Estimates, from a fitted model

# ML-estimated fundamental band gap [eV]; ML-estimated total thermal conductivity [W/m·K]; ML-estimated Debye temperature θ_D [K]
Lu0.37Er0.63VO4: 3.65 6.3 410
CuBi(AsSe3)2: 0.93 0.95 180
RbLiMn2O7: 1.15 1.61 260
LiCuCr2Se4: 0.71 1.35 240
LaO6Sr2V: 3.23 1.88 360
Cu3As0.37Sb0.63S4 (No. 121): 0.99 2.59 310
Au4C3 (No. 166): 1.41 14.2 180
Ca2Sn0.05Zr0.95O4: 5.58 3.62 550
Ba0.36Pb0.64S: 1.79 0.82 200
Gd2CCl1.8Br0.2: 0.45 2.78 240
Li2In1.94Al0.06GeSe6: 2.35 1.62 210
Cu1.8Ag0.2AlBS4: 3.50 2.12 400
Mg2Sn0.6Si0.4: 0.50 4.04 420
GaS9ScY4: 2.33 1.40 330
AgBa2O3: 1.04 1.74 300
Nd5O12Ru2: 1.07 2.51 410